formula, symmetry, system, theory, remark, result
ScNiSb (110) (F-43m)/PbSe (110) (Fm-3m) junction, -, -, ML-r2SCAN+rVV10 with HSE06 band edges, -, VBO (ScNiSb − PbSe) 0.81 eV
La15TcO16Se4S8, Pmm2, (100) surface, ML-r²SCAN, -, γ_surf 0.77 J/m²
orthorhombic Co2Ni6B6Ru, Pnnm, -, ML-r²SCAN, -, incompressibility 272 GPa
orthorhombic V4Sb3, Cmcm, "v_V^0 defect, V-rich conditions", ML-r²SCAN, -, E_form 0.89 eV
Pm-3m TiRu(110) on R-3 MgPdF6(01-12), -, -, ML-r2SCAN+rVV10 with HSE06 band edges, this method failed a lab check, φBn 0.88 eV
tetragonal Ti3V2N3, I4/mmm, "v_N^0 defect, N-rich conditions", ML-r²SCAN, -, E_form 3.46 eV
amorphous Si34.7Ca6.6O24.1N34.6, -, -, ML-r2SCAN+rVV10, a learned potential made the glass, elastic modulus 151 GPa
cubic dicalcium germanide (Ca2Ge), Fm-3m, "Ca vacancy hopping, ion charge: 2, path: the easiest", ML-HSE06 on a learned potential's paths, -, diffusion energy barrier 0.50 eV
orthorhombic HfZr2N4, Cmcm, -, ML-HSE06, -, predicted band gap 0.53 eV
monoclinic AgZnGaTe3, Cm, vanadium incorporated on the Ga sublattice, ML-HSE06, further charges may be stable, (+1/0) charge transition level above the VBM 0.01 eV
"SrHfO3 (001) (Pnma) with a TaN (100) (Fm-3m) overlayer, coincidence cell 3", -, -, ML-r2SCAN+rVV10, this method failed a lab check, work of interfacial separation 2.19 J/m²
In3GaO6, Ia-3, interstitial Sr, "an ML model of the study of a defect (r2SCAN, against HSE06's band edges)", further charges may be stable, defect formation energy at mid-gap under the most favorable growth conditions 2.31 eV
film of Ti2Pd on c-BN (001), -, -, ML-r2SCAN with HSE06 band edges, this method failed a lab check, φBn 3.02 eV
orthorhombic BiPdGe(100), Pnma, -, ML-r²SCAN, -, E_ads(F) from r2SCAN -0.42 eV
RuAl(110) on Li2SiO3(100) (lithium metasilicate structure), -, -, ML-r2SCAN+rVV10 with HSE06 band edges, -, φBn 3.16 eV
monoclinic SrMg3Hf4O12, Pm, -, ML-r²SCAN, -, electronic contribution to the dielectric constant 3.98